Estimated by a model fitted to DFT

crystal	theory	remark	result
Im-3m Na(110) on an I4/mmm In(001) substrate	surrogate r2SCAN+rVV10	-	interface separation energy 0.96 J m-2
Fm-3m Co(100) on a P63mc CdBr2(0001) [4H polytype] substrate	surrogate r2SCAN+rVV10	this method failed a lab check: work of separation	interface separation energy 0.42 J m-2
P4/mmm Ba2Nb5O9(001) on P-6m2 NbN(10-12)	surrogate r2SCAN+rVV10	-	interface separation energy 2.82 J m-2
P21 HfZrO4(001) [ferroelectric hafnia (100)] on Pa-3 MgTe2(100)	surrogate r2SCAN+rVV10	-	interface separation energy 0.79 J m-2
R-3m YOF(0001) on a R-3m GeSb2Te4(0001) substrate	surrogate r2SCAN+rVV10	-	interface separation energy 0.24 J m-2
Pnma MoGe2(001) on I4/mmm HfH2(101)	surrogate r2SCAN+rVV10	-	interface separation energy 2.58 J m-2
I41/amd MoB(001) on an I4/mcm Hf2Si(001) substrate	surrogate r2SCAN+rVV10	-	interface separation energy 4.63 J m-2
Pm-3m Cu3Au(110) on a P63/mmc Ti2AlC(0001) substrate	surrogate r2SCAN+rVV10	-	interface separation energy 4.01 J m-2
Pm-3m Ti3AlN(100) on a P-3m1 BaMg2Sb2(0001) substrate	surrogate r2SCAN+rVV10	this method failed a lab check: work of separation	interface separation energy 1.49 J m-2
I4/mmm Pr2O2Te(101) on a R-3c TeO3(11-20) substrate	surrogate r2SCAN+rVV10	-	interface separation energy 2.36 J m-2
Ir(001)/C-terminated W2C(110)	surrogate r2SCAN+rVV10	this method has passed no lab check, and failed one on pairs that react	work of interfacial separation per unit area 4.47 J m-2
R-3m KSmS2(10-14) on a F-43m ZnS(100) substrate	surrogate r2SCAN+rVV10	-	interface separation energy 0.67 J m-2